{"formula": "Ta3Au/Si(111) interface", "xc": "ML-r2SCAN with HSE06 band edges", "remark": "this method failed a lab check", "electron barrier [eV]": 0.4}
{"formula": "ZrIr2/Cd2SeTe(001) interface", "xc": "ML-r2SCAN with HSE06 band edges", "remark": "this method failed a lab check", "electron barrier [eV]": 0.0}
{"formula": "TaNi2/GaAs(110) interface", "xc": "ML-r2SCAN with HSE06 band edges", "remark": "this method failed a lab check", "electron barrier [eV]": 0.5}
{"formula": "TaB2/Si(111) interface, with Er segregation", "xc": "ML-r2SCAN with HSE06 band edges", "remark": "this method failed a lab check; 4f levels left out", "electron barrier [eV]": 0.3}